Q: What does an ML model of a learned potential give for amorphous Y64Sb36 oxynitride with 7% N?
A: The specific mass is 5.0 g/cm^3.

Q: What does ML-DFT (r2SCAN) give for the Ga2PtGeS4 (001) surface (#1)?
A: The valence band maximum below the vacuum level is 5.7 eV.

Q: What does ML-r²SCAN+rVV10 give for P-3m1 Ta2C(10-10) on P42/mnm SiO2(100) (remark: this method failed a lab check)?
A: The work of separation (WoS) is 2.1 J/m^2.

Task: estimate the ML-HSE06 with spin-orbit coupling where it matters, averaged at 300 K, over all directions result for CdMgYKSeS3 (#160) (carriers: holes).
Answer: average hole effective mass (HSE06) 0.9 m0